Estimates for ideal, clean interfaces

{"compound": "C2/m NbAs2(001) on Im-3m Na(110)", "method": "ML-estimated r2SCAN+rVV10", "work of separation [J/m²]": 1.8}
{"compound": "cubic Ge(100) covered by monoclinic NdSe₂(100)", "method": "ML-estimated r2SCAN+rVV10", "work of separation [J/m²]": 0.9}
{"compound": "tetragonal Mo₅Ge₃(101) covered by hexagonal WC(112̄0)", "method": "ML-estimated r2SCAN+rVV10", "work of separation [J/m²]": 5.2}
{"compound": "P63/mmc Ti3Al(10-10) on P63/mmc WSe2(0001)", "method": "ML-estimated r2SCAN+rVV10", "remark": "this method failed a lab check: work of separation", "work of separation [J/m²]": 1.3}
{"compound": "hexagonal Ti₂AlC(0001) covered by rutile RuO₂(110)", "method": "ML-estimated r2SCAN+rVV10", "work of separation [J/m²]": 5.6}
{"compound": "monoclinic Y₂Si₂O₇(010) covered by cubic SiGe(110)", "method": "ML-estimated r2SCAN+rVV10", "work of separation [J/m²]": 0.7}
{"compound": "trigonal SnSe₂(0001) covered by rhombohedral HgIn(011̄2)", "method": "ML-estimated r2SCAN+rVV10", "remark": "this method failed a lab check: work of separation", "work of separation [J/m²]": 0.7}
{"compound": "tetragonal Ta₂Ni(110) covered by orthorhombic FeAl₃Si₂(001)", "method": "ML-estimated r2SCAN+rVV10", "work of separation [J/m²]": 4.7}
{"compound": "monoclinic BiVO₄(010) covered by cubic NbC(100)", "method": "ML-estimated r2SCAN+rVV10", "remark": "this method failed a lab check: work of separation", "work of separation [J/m²]": 1.3}
{"compound": "Sc(0001)/SrHfO₃(001) stack", "method": "ML-estimated r2SCAN+rVV10", "remark": "this method failed a lab check: a work of adhesion's change between two substrates", "work of separation [J/m²]": 2.2}
{"compound": "bcc Li(100) covered by tetragonal Ta₅Si₃(110)", "method": "ML-estimated r2SCAN+rVV10", "work of separation [J/m²]": 2.4}
{"compound": "P-6m2 WC(10-10) on P21/m HfTe3(001)", "method": "ML-estimated r2SCAN+rVV10", "work of separation [J/m²]": 0.6}